These calculated values have been blurred a little, so none is exact

monoclinic Ga2O3, complex formed by a zinc-for-gallium substitution and a zinc-for-gallium substitution
functional: approximate HSE
binding energy (positive if they attract) (Zn_Ga(-1) + Zn_Ga(-1) → Zn_Ga–Zn_Ga(-2)): -0.52 eV

α-Al2O3, complex formed by interstitial oxygen and the hydrogen interstitial
functional: approximate HSE
remark: the host may rearrange around H_i–O_i(-3)
transition level above valence band (-1/-3): 6.75 eV

wurtzite GaN (space group P6_3mc), complex formed by a missing gallium atom and a phosphorus-for-nitrogen substitution
functional: approximate HSE
remark: P_N–v_Ga(0) can rearrange into a lower defect; P_N–v_Ga can rearrange into a lower defect
binding energy (positive if they attract) (P_N(0) + v_Ga(0) → P_N–v_Ga(0)): 2.41 eV